According to ML-HSE06 + SOC, the GaAs/Cd₀.₅₆₂₅Zn₀.₄₃₇₅S heterojunction grown on GaAs(001) has a predicted second layer's gap of 2.49 eV.

According to ML-HSE06 + SOC, the GaSb₀.₁₈₇₅As₀.₈₁₂₅/Ga₀.₈₇₅Al₀.₁₂₅As heterojunction grown on GaAs(001) has a predicted second layer's gap of 1.44 eV.

According to ML-HSE06 + SOC, the GaSb₀.₃₁₂₅As₀.₆₈₇₅/Hg₀.₁₂₅Zn₀.₈₇₅S₀.₆₈₇₅Se₀.₃₁₂₅ heterojunction grown on GaSb(001) has a predicted second layer's gap of 0.94 eV.

At the ML-HSE06 + SOC level, the AlAs/Al₀.₆₈₇₅Ga₀.₃₁₂₅As₀.₆₈₇₅Sb₀.₃₁₂₅ heterojunction grown on GaP(001) shows a predicted second layer's gap of 0.91 eV.

At the ML-HSE06 + SOC level, the GaAs/Al₀.₃₁₂₅Ga₀.₆₈₇₅As₀.₆₈₇₅P₀.₃₁₂₅ heterojunction grown on GaAs(001) shows a predicted second layer's gap of 1.87 eV.

At the ML-HSE06 + SOC level, In0.5625Ga0.4375Sb/Cd0.875Mg0.125Te on InSb(110) shows a predicted second layer's gap of 1.37 eV.

According to ML-HSE06 + SOC, the Ga₀.₆₈₇₅Al₀.₃₁₂₅P/AlP heterojunction grown on Ge(110) has a predicted second layer's gap of 2.02 eV.

According to ML-HSE06 + SOC, InAs0.25P0.75/GaAs0.0625Sb0.9375 on AlAs0.3125Sb0.6875(001) has a predicted second layer's gap of 0.632 eV.

At the ML-HSE06 + SOC level, the Zn₀.₆₂₅Cd₀.₃₇₅S₀.₁₂₅Se₀.₈₇₅/GaSb heterojunction grown on In₀.₄₃₇₅Ga₀.₅₆₂₅As(001) shows a predicted second layer's gap of 0.68 eV.

At the ML-HSE06 + SOC level, the Mg₀.₃₇₅Hg₀.₆₂₅Te/Cd₀.₃₇₅Hg₀.₆₂₅Te heterojunction grown on CdSe(001) shows a predicted second layer's gap of 0.230 eV.

According to ML-HSE06 + SOC, the Al₀.₈₇₅Ga₀.₁₂₅As₀.₉₃₇₅Sb₀.₀₆₂₅/InP heterojunction grown on GaP(001) has a predicted second layer's gap of 1.23 eV.

According to ML-HSE06 + SOC, the ZnO/Ga₀.₁₂₅Al₀.₈₇₅N heterojunction grown on GaN(0001) has a predicted second layer's gap of 4.47 eV.